{"compound": "HfTiIr", "space_group": "Imma, no. 74", "method": "ML-r2SCAN meta-GGA", "650 nm reflectance [%]": 56.8}
{"compound": "BaHfPtP2", "space_group": "I-4m2, no. 119", "method": "ML-r2SCAN meta-GGA", "650 nm reflectance [%]": 35.8}
{"compound": "Mg2ZnGa5", "space_group": "Pbam, no. 55", "method": "ML-r2SCAN meta-GGA", "650 nm reflectance [%]": 88.8}
{"compound": "CuBi", "space_group": "P63/mmc, no. 194", "method": "ML-r2SCAN meta-GGA", "650 nm reflectance [%]": 77.8}
{"compound": "Sc3RuAl2", "space_group": "P4/mmm, no. 123", "method": "ML-r2SCAN meta-GGA", "650 nm reflectance [%]": 56.5}
{"compound": "Hf12Mn3FeN10", "space_group": "P63/mmc", "method": "ML-r2SCAN meta-GGA", "650 nm reflectance [%]": 54.1}
{"compound": "La5Co4Zn", "space_group": "P-3, no. 147", "method": "ML-r2SCAN meta-GGA", "650 nm reflectance [%]": 58.3}
{"compound": "La3GaCo", "space_group": "C2/m, no. 12", "method": "ML-r2SCAN meta-GGA", "650 nm reflectance [%]": 57.3}
{"compound": "PtIn2", "space_group": "C2/m, no. 12", "method": "ML-r2SCAN meta-GGA", "650 nm reflectance [%]": 62.1}
{"compound": "SnMoAg4", "space_group": "Pmn21", "method": "ML-r²SCAN+rVV10", "650 nm reflectance [%]": 57.7}
{"compound": "Zr3BeSn2Pd2O7", "space_group": "Cmmm, no. 65", "method": "ML-r2SCAN meta-GGA", "650 nm reflectance [%]": 36.8}
{"compound": "Al2Ga4Fe3Pd5Rh3", "space_group": "P-62m, no. 189", "method": "ML-r2SCAN meta-GGA", "650 nm reflectance [%]": 56.1}
{"compound": "Nb10Ga2Mo5W3", "space_group": "C2/m, no. 12", "method": "ML-r2SCAN meta-GGA", "650 nm reflectance [%]": 62.2}
{"compound": "Hf2Pd3PtAu", "space_group": "P4/mmm, no. 123", "method": "ML-r2SCAN meta-GGA", "650 nm reflectance [%]": 45.7}
{"compound": "Y4SbAsSe2", "space_group": "P2/m", "method": "ML-r²SCAN+rVV10", "650 nm reflectance [%]": 16.9}
{"compound": "ordered Hf3.5Zr3.5V5", "space_group": "R3m, no. 160", "method": "ML-r2SCAN meta-GGA", "650 nm reflectance [%]": 58.8}
{"compound": "Y5Ga2Sb", "space_group": "I4/mcm, no. 140", "method": "ML-r2SCAN meta-GGA", "650 nm reflectance [%]": 51.1}
{"compound": "Sc3CoCuNi5Ge6", "space_group": "P4mm, no. 99", "method": "ML-r2SCAN meta-GGA", "650 nm reflectance [%]": 50.6}
{"compound": "SrMgAgV2", "space_group": "Imm2, no. 44", "method": "ML-r2SCAN meta-GGA", "650 nm reflectance [%]": 54.8}
{"compound": "LaMgB12", "space_group": "P4/mmm, no. 123", "method": "ML-r2SCAN meta-GGA", "650 nm reflectance [%]": 19.1}
{"compound": "WPt6In", "space_group": "P4/mmm, no. 123", "method": "ML-r2SCAN meta-GGA", "650 nm reflectance [%]": 60.2}
{"compound": "Ba2MgPd4Sb3", "space_group": "P-4m2, no. 115", "method": "ML-r2SCAN meta-GGA", "650 nm reflectance [%]": 52.5}
{"compound": "Sr2CaZn", "space_group": "P4/mmm, no. 123", "method": "ML-r2SCAN meta-GGA", "650 nm reflectance [%]": 72.1}
{"compound": "LaPd9Bi2", "space_group": "P4/mmm, no. 123", "method": "ML-r2SCAN meta-GGA", "650 nm reflectance [%]": 58.7}